| formula | symmetry | system | functional | remark | result |
|---|---|---|---|---|---|
| orthorhombic In₄C₃O | Cmmm | - | ML-r2SCAN | - | room-temperature resistivity 25.3 uOhm cm |
| orthorhombic AlSi₂ON₃ | Cmcm | - | ML-r2SCAN | - | predicted E_gap 4.09 eV |
| (100) orthorhombic ordered K₀.₅Na₀.₅YSe₂ surface | Cmcm | from the bulk band edges | ML-r2SCAN | - | ionization potential (IP) 5.07 eV |
| largely disordered Ni₃Zr/a-SiO₂ | - | - | ML-r2SCAN | a learned potential made the glass; this method failed a lab check | effective work function 3.80 eV |
| amorphous SiO2/HfO2 with an oxide layer of 75% Pm and 25% Po | - | - | ML-r2SCAN | a learned potential made the glass; this method failed a lab check; the HfO2 is largely crystalline | gate threshold voltage shift -0.757 V |
| monoclinic niobia | Cm | - | ML-r2SCAN | - | high-frequency dielectric constant 5.14 |
| orthorhombic PtHoSi | Pnma | - | ML-r2SCAN | - | Drude plasma energy ħΩ_p 4.12 eV |
| Mn-doped Ni at 800 K | - | - | ML-r2SCAN | - | free energy change per solute atom on segregation from the bulk to grain boundaries -0.21 eV |
| (21-30) hexagonal gallium(III) antimonide surface | P6₃mc | - | ML-r2SCAN | - | ionization potential (IP) 4.65 eV |
| Cs3Nb2SbSe11 | Cc | - | ML-r²SCAN+rVV10 | - | effective mass of electrons 2.09 m_0 |
| (110) tetragonal EuLa₂S₄ surface | I-42d | - | ML-r²SCAN+rVV10 | - | ionization potential (IP) 3.27 eV |
| triclinic Mo₂CaSr₂O₆ | P-1 | - | ML-HSE06 | - | predicted E_gap 2.22 eV |
| amorphous Ge41Pd39Mg20 oxide | - | - | ML-r2SCAN | a learned potential made the glass | static dielectric constant ε0 10.7 |
| Ca2MnFeB8 | Cmcm | (112) surface | ML-r2SCAN | - | vacuum work function 3.71 eV |
| orthorhombic MgCaSiS₄ | Pnma | F substituting for S | ML-r²SCAN with HSE06 band edges | further charges may be stable | (+/0) level relative to the valence band maximum 2.67 eV |
| Rb2PrCr4BiO16 | C2/m | - | ML-r2SCAN | - | effective mass of electrons 3.8 m_0 |